The ML-estimated Debye temperature Θ_D associated with LaNi$_9$Ge$_4$ is 360 kelvin.
The ML-estimated Debye temperature Θ_D associated with Co$_{0.6}$Hf$_{0.4}$ (Im$\bar{3}$m) is 200 kelvin.
The ML-estimated Debye temperature Θ_D associated with ZrMnTa is 320 kelvin.
The ML-estimated Debye temperature Θ_D associated with Sn6As6Au2I5 is 170 kelvin.
The ML-estimated Debye temperature Θ_D associated with YSiCl is 420 kelvin.
The ML-estimated Debye temperature Θ_D associated with BaRh$_2$S$_2$ is 300 kelvin.
The ML-estimated Debye temperature Θ_D associated with In$_2$SiO$_4$ is 330 kelvin.
The ML-estimated Debye temperature Θ_D associated with Sn0.1275Mn0.7225V2Se4 is 280 kelvin.